Surrogate-model predictions

Q: What does estimated HSE06 hybrid DFT give for La on Si's site next to Sr on Si's site in β-Si3N4 in P63/m?
A: The binding energy (positive if they attract) (La_Si(-1) + Sr_Si(-2) → La_Si–Sr_Si(-3)) is -0.53 eV.

Task: estimate the surrogate HSE06 hybrid DFT result for Mg on Hf's site next to Se on O's site in monoclinic HfO2 in P21/c.
Answer: binding energy (positive if they attract) (between neutral defects) 3.29 eV

Q: What does surrogate HSE06 hybrid DFT give for Fe on Zr's site next to Mg on Zr's site in monoclinic ZrO2 in P21/c?
A: The binding energy (positive if they attract) (between neutral defects) is 0.66 eV.

Task: estimate the ML-HSE06 hybrid DFT result for Ga on Ge's site next to Y on Ge's site in alpha-quartz GeO2 in P3121.
Answer: binding energy (positive if they attract) (Ga_Ge(0) + Y_Ge(+1) → Ga_Ge–Y_Ge(+1)) 1.55 eV

Task: estimate the ML-HSE06 hybrid DFT result for P on N's site next to interstitial Na in wurtzite GaN in P63mc.
Answer: binding energy (positive if they attract) (between neutral defects) 0.22 eV

Task: estimate the ML-predicted HSE06 hybrid DFT result for a Be–Ba defect pair (Be(Zr)–Ba(Hf)) in ordered Hf0.5Zr0.5O2 in Pc, no. 7 (ordered alloy).
Answer: binding energy (positive if they attract) (Ba_Hf(0) + Be_Zr(0) → Ba_Hf–Be_Zr(0)) 2.48 eV

Task: estimate the ML-predicted HSE06 hybrid DFT result for a vacancy–K defect pair (V(P)–K(Ga)) in 3C-GaP.
Answer: binding energy (positive if they attract) (K_Ga(0) + v_P(+1) → K_Ga–v_P(+1)) 2.88 eV

Q: What does surrogate HSE06 hybrid DFT give for Ge on C's site next to Te on Si's site in 4H-SiC in P63mc?
A: The binding energy (positive if they attract) (between neutral defects) is 0.22 eV.

Task: estimate the estimated HSE06 hybrid DFT result for a Sb–Nb defect pair (Sb(Al)–Nb(Al)) in α-Al2O3 in R-3c, no. 167.
Answer: binding energy (positive if they attract) (Nb_Al(+1) + Sb_Al(+1) → Nb_Al–Sb_Al(+2)) 0.29 eV

Task: estimate the ML-estimated HSE06 hybrid DFT result for B on Al's site next to Si on La's site in rhombohedral LaAlO3 in R-3c.
Answer: binding energy (positive if they attract) (B_Al(0) + Si_La(+1) → B_Al–Si_La(+1)) 0.5 eV

Q: What does ML-predicted HSE06 hybrid DFT give for In on Ge's site next to Si on Ge's site in diamond-cubic Ge in Fd-3m?
A: The binding energy (positive if they attract) (between neutral defects) is 0 eV.

Q: What does surrogate HSE06 hybrid DFT give for a Ni–W defect pair (Ni(i)–W(In)) in CuAu-I ordered In0.5Ga0.5As in P-4m2, no. 115 (ordered alloy)?
A: The binding energy (positive if they attract) (between neutral defects) is 0.24 eV.

Task: estimate the estimated HSE06 hybrid DFT result for a Mn–vacancy defect pair (Mn(i)–V(O)) in monoclinic Ga2O3.
Answer: binding energy (positive if they attract) (between neutral defects) 0.59 eV

Q: What does ML-estimated HSE06 hybrid DFT give for a Na–Cu defect pair (Na(i)–Cu(Ga)) in zinc blende GaAs in F-43m, no. 216?
A: The binding energy (positive if they attract) (Cu_Ga(-1) + Na_i(+1) → Cu_Ga–Na_i(0)) is 0.52 eV.

Q: What does surrogate HSE06 hybrid DFT give for a Ni–Na defect pair (Ni(i)–Na(Be)) in wurtzite BeO?
A: The binding energy (positive if they attract) (between neutral defects) is 4.94 eV.

Q: What does ML-predicted HSE06 hybrid DFT give for a Cr–Pd defect pair (Cr(i)–Pd(Si)) in diamond cubic Si?
A: The binding energy (positive if they attract) (between neutral defects) is 1.64 eV.

Task: estimate the estimated HSE06 hybrid DFT result for a vacancy–Al defect pair (V(Ge)–Al(Si)) in zinc blende Si0.5Ge0.5 in F-43m, no. 216 (ordered alloy).
Answer: binding energy (positive if they attract) (Fermi level at mid-gap) 0.78 eV

Q: What does ML-predicted HSE06 hybrid DFT give for As on O's site next to Li on Si's site in alpha-quartz SiO2 in P3221?
A: The binding energy (positive if they attract) (As_O(0) + Li_Si(-2) → As_O–Li_Si(-2)) is 3.54 eV.

Task: estimate the ML-estimated HSE06 hybrid DFT result for a Cl–Ni defect pair (Cl(i)–Ni(C)) in cubic diamond (C).
Answer: binding energy (positive if they attract) (Ni_C(0) + Cl_i(+1) → Ni_C–Cl_i(+1)) 2.41 eV

Task: estimate the surrogate HSE06 hybrid DFT result for a Se–Nb defect pair (Se(P)–Nb(In)) in zinc blende InP.
Answer: binding energy (positive if they attract) (Nb_In(0) + Se_P(+1) → Nb_In–Se_P(+1)) 0.31 eV